amorphous SiO₂–CaY interface | ML-DFT (r2SCAN) (remark: a learned potential made the glass) | unrelaxed work of adhesion: 3.33 J m⁻²
crystalline W3ScN4 on amorphous Al2O3 with 2 O/nm² between them | ML-DFT (r2SCAN) (remark: a learned potential made the glass) | unrelaxed work of adhesion: 2.90 J m⁻²
amorphous SiO₂–TaPb interface | ML-DFT (r2SCAN) (remark: a learned potential made the glass) | unrelaxed work of adhesion: 0.07 J m⁻²
amorphous HfO₂–crystalline W₃Lu interface | ML-DFT (r2SCAN) (remark: a learned potential made the glass) | unrelaxed work of adhesion: 3.79 J m⁻²
amorphous Al₂O₃–MoGa interface | ML-DFT (r2SCAN) (remark: a learned potential made the glass) | unrelaxed work of adhesion: 0.73 J m⁻²
amorphous HfO₂–largely disordered AuZr interface | ML-DFT (r2SCAN) (remark: a learned potential made the glass) | unrelaxed work of adhesion: 3.51 J m⁻²
amorphous ZrO₂–CrSi interface | ML-DFT (r2SCAN) (remark: a learned potential made the glass) | unrelaxed work of adhesion: 1.65 J m⁻²
ZrMo on amorphous ZrO2 | ML-DFT (r2SCAN) (remark: a learned potential made the glass) | unrelaxed work of adhesion: 3.77 J m⁻²